At the ML-r2SCAN+rVV10 level, ScAs3S6 (P21) shows a predicted volume deformation potential of the minimum direct band gap of 1.20 eV. According to ML-DFT (r2SCAN), YZnCoO₄ (P2/m) has an energy advantage of parallel spin alignment over the best alternative arrangement of -14 meV per magnetic atom. At the ML-DFT (r2SCAN) level, La2Mn3Sn5 (I4mm) shows a density of 7.01 g/cm^3. At the ML-r2SCAN+rVV10 level, P-3m1 Ge2Sb2Te5(0001) on I4/mmm Ca4Sb2O(001) shows a shortest distance across the interface of 3.31 Å. At the ML-r2SCAN+rVV10 level, La₂MnBSb (C2) shows a net magnetization of 0.004 T. At the ML-DFT (r2SCAN) level, Rb₃AuSi₄ (Pmmn) shows a zero-point energy of 29.7 meV/atom. At the ML-r2SCAN+rVV10 level, amorphous As₃₀S₅Se₆₅ (remark: a learned potential made the glass) shows a mean coordination number (MCN) of 2.3. According to ML-DFT (r2SCAN), Mg4Pd7Sb4 (P-43m) has an E_coh with spin-orbit coupling of 3.66 eV atom⁻¹. At the ML-r2SCAN+rVV10 level, NbMo₂Te₂Se₄ (P3m1) shows a ν of 0.230. According to ML-DFT (r2SCAN), Y₃GaIn₃Sn₂ (P6̄2m) has a T_vis of a 10 nm film of 17.6 %. At the ML-r2SCAN+U level, Na₂Ni₃₁O₃₂ (R3̄m) shows a total magnetic moment per atom of 0.005 Bohr magnetons per atom. At the ML-DFT (r2SCAN) level, PbMn₂F₆ (P3̄1m) shows a VB1–VB2 splitting of 0.038 eV. According to ML-DFT (r2SCAN), LiAl(SO₄)₂ (C2) has a total magnetic moment per atom of 0.000 Bohr magnetons per atom. According to ML-DFT (r2SCAN), HfTi₃Ge₂S₂ (P3m1) has a ΔE_f with SOC of -1.16 eV atom⁻¹. According to ML-hybrid DFT (HSE06), the point defect As_S in Sr₂B₄S₁₃ (P2₁/c) (remark: further charges may be stable) has a (-/0) acceptor level below the conduction band of 1.92 eV. At the ML-r2SCAN+U level, MgMoF₅ (P2₁/c) shows a density of 3.90 g/cm^3. At the ML-DFT (r2SCAN) level, ScMn2SiC (Cmcm) shows a net magnetization of 0.005 T. At the ML-r2SCAN+rVV10 level, the R3̄m PdCoO₂(011̄5)/Fm3̄m LaMg₃(100) interface shows a ΔΦ (film relative to the substrate) of 1.74 eV. According to ML-r2SCAN+U+rVV10 and HSE06, Si₂CoO₃(SO₄) (R3m) has a band center of the strongest IR absorption of 1052 cm^-1. According to ML-DFT (r2SCAN), CuZr2S4 (Pc) has an imaginary dielectric function ε_2 (interband only) at 2 eV of 7.5. According to ML-DFT (r2SCAN), YIr₂Cu (P4/mmm) has a density of 13.9 g/cm^3. At the ML-DFT (r2SCAN) level, Sc₆AgZn₅ (Immm) shows an imaginary dielectric function ε_2 (interband only) at 0.5 eV of 21.0. At the ML-DFT (r2SCAN) level, RhGa2 (I4/mmm) shows a maximum phonon gap width Δω_max of 0 cm^-1. At the ML-DFT (r2SCAN) level, Pr₂Ti₅Si₄Hg₂O₂₃ (P1̄) shows an electronic polarizability of 51.7 Å³ per formula unit.